Y2ScInS6 in R3 by ML-r²SCAN shifted to the HSE06 gap → long-wavelength refractive index 2.51
RbMgGaH6 in Imma by ML-r²SCAN shifted to the HSE06 gap → long-wavelength refractive index 1.80
NaLi3GeO4 in I4/m by ML-r²SCAN+U shifted to the HSE06 gap → long-wavelength refractive index 1.62
Tl3MnBr5 in I4/mcm by ML-r²SCAN+U+rVV10 shifted to the HSE06 gap → long-wavelength refractive index 2.17
CrSeO4 in Pnma by ML-r²SCAN+U shifted to the HSE06 gap → long-wavelength refractive index 1.91
Ra2MgF6 in I4/mmm by ML-r²SCAN+U shifted to the HSE06 gap → long-wavelength refractive index 1.552
NaCrO(BrO4) in P-1 by ML-r²SCAN shifted to the HSE06 gap + spin-orbit coupling → long-wavelength refractive index 2.05
Ba2HfSiO6 in Fm-3m by ML-r²SCAN shifted to the HSE06 gap → long-wavelength refractive index 2.00
La6Al2NiSnB2O18 in R-3 by ML-r²SCAN shifted to the HSE06 gap → long-wavelength refractive index 1.98
Fr4RbK3H8 in R-3m by ML-r²SCAN+rVV10 shifted to the HSE06 gap → long-wavelength refractive index 1.73
Zr21Re2RuO48 in R3m by ML-r²SCAN shifted to the HSE06 gap → long-wavelength refractive index 2.23
SrFePd2Pt4O12 in Cmmm by ML-r²SCAN shifted to the HSE06 gap → long-wavelength refractive index 2.85
BaAl2GeS6 in C2/c by ML-r²SCAN+rVV10 shifted to the HSE06 gap → long-wavelength refractive index 2.16
Tl2Zr(AsO4)2 in P-3 by ML-r²SCAN shifted to the HSE06 gap → long-wavelength refractive index 1.86
SrTh3Mg3ZrN8 in P1 by ML-r²SCAN shifted to the HSE06 gap → long-wavelength refractive index 2.60
C2H6NaN4O4P in Fdd2 by ML-r²SCAN+rVV10 shifted to the HSE06 gap → long-wavelength refractive index 1.61